Estimated by a model fitted to DFT

compound; functional; remark; W_sep [J m-2]
film of anti-ThCr2Si2-type La2BiO2(101) on CsCl-type YbIn(110); ML-estimated r²SCAN+rVV10; -; 1.5
film of α-Al(111) on MAX-phase Zr2InN(0001); ML-estimated r²SCAN+rVV10; -; 3.48
film of β-W(111) on rhombohedral PtTe(0001); ML-estimated r²SCAN+rVV10; -; 2.96
film of double perovskite Ca3WO6(001) on orthorhombic Pb2OClF(010); ML-estimated r²SCAN+rVV10; -; 0.54
film of orthorhombic YSi(001) on cubic GeTe(111); ML-estimated r²SCAN+rVV10; this method failed a lab check: work of separation; 1.5
film of SiC(110) (F-43m) on cubic LaN(100); ML-estimated r²SCAN+rVV10; -; 1.53
film of monoclinic Ni3Sn4(100) on orthorhombic Ag3Sn(100); ML-estimated r²SCAN+rVV10; -; 2.1
film of tetragonal TiGa3(112) on B2 HoMg(110); ML-estimated r²SCAN+rVV10; -; 2.39
film of fcc Cu(110) on α-Cr2O3(10-11); ML-estimated r²SCAN+rVV10; this method failed a lab check: work of separation; 1.92
film of cubic ErSb(100) on tetragonal Sn(100); ML-estimated r²SCAN+rVV10; -; 0.98
Pnma Cr3C2(001) on I-4 ZnIn2Te4(100); ML-estimated r²SCAN+rVV10; this method failed a lab check: work of separation; 1.84
Pnma SrRuO3(100) on Cmcm LaRh(010); ML-estimated r²SCAN+rVV10; -; 2.94